Predictions of a model fitted to DFT for known or invented materials (not calculations).

Nb5FeB2 in P-4m2 by ML-r²SCAN -> bulk over shear modulus 1.81
Mg4FeGa3O10 in P2_1/c by ML-r2SCAN+U -> distance to the next conduction band of its spin 0.00 eV
MgYGa3O7 in P2_1 by ML-r²SCAN -> birefringence 0.032
NiCoO2 in P2_1/m by ML-r2SCAN+U -> vibrational free energy (100 K) 59.7 meV/atom
Mg5Ag6 in Immm by ML-r²SCAN -> reflectance (450 nm) 77.8 %
CuInSe2 (101) on top of RbCl (100) by ML-r2SCAN+rVV10 with HSE06 band edges -> conduction offset (film less substrate) -3.28 eV
SrCu2Ga2 in C2/m by ML-r²SCAN -> interband ε2 (1 eV) 26.0
LaNiSbO6 in C2, 300 K by ML-r2SCAN+U -> lattice thermal conductivity in 100 nm grains 5.5 W/(m K)